Machine-learning estimates, not calculations

crystal & method & interfacial work of separation [J m⁻²] \\
\hline
IrGe(011) grown on Ti3AlN(110) & ML-r2SCAN+rVV10 & 4.4 \\
Ni3Si(111) grown on Sb(01-15) & ML-r2SCAN+rVV10 & 1.82 \\